Values estimated by a neural network for known or invented materials (not calculations)

Formula  Symmetry  System  Functional  Remark  Result
PrNaSe$_2$  R-3m  interstitial H  an ML model of the study of a defect (r²SCAN, against HSE06's band edges)  further charges may be stable  ΔH$_f$ of the defect at E$_F$ = E$_{VBM}$ + E$_g$/2 in its most favorable growth limit 1.69 eV
magnesium selenide  P6$_3$mc  Al atom occupying a Mg lattice site, growth conditions giving the lowest defect formation energy  ML-r²SCAN with HSE06 band edges  further charges may be stable  energy of defect formation with the Fermi level at the gap centre -0.43 eV
lanthanum gallate  R-3c  N atom occupying an O lattice site, growth conditions giving the lowest defect formation energy  ML-r²SCAN with HSE06 band edges  further charges may be stable  energy of defect formation with the Fermi level at the gap centre 1.95 eV
AsP2O7  P1  Se on As's site, in the growth that favours it most  ML-r²SCAN with HSE06 band edges  further charges may be stable  energy of defect formation with the Fermi level at the gap centre 1.19 eV
Sn$_3$SrS$_4$  Pm  Ag atom occupying a S lattice site, growth conditions giving the lowest defect formation energy  ML-r²SCAN+rVV10 with HSE06 band edges  further charges may be stable  energy of defect formation with the Fermi level at the gap centre 1.36 eV
Cd$_2$LaCsTe$_2$S$_2$  R-3m  Li atom occupying a Te lattice site, growth conditions giving the lowest defect formation energy  ML-r²SCAN+rVV10 with HSE06 band edges  further charges may be stable  energy of defect formation with the Fermi level at the gap centre 1.56 eV
BeZnS$_2$  R3m  Al atom occupying a Be lattice site  an ML model of the study of a defect (r²SCAN, against HSE06's band edges, with one trapped carrier's self-interaction removed)  further charges may be stable  ΔH$_f$ of the defect at E$_F$ = E$_{VBM}$ + E$_g$/2 in its most favorable growth limit 0.01 eV
AgHg2AlTe4  I-42m  interstitial H, in the growth that favours it most  ML-r²SCAN+rVV10 with HSE06 band edges  further charges may be stable  energy of defect formation with the Fermi level at the gap centre 1.44 eV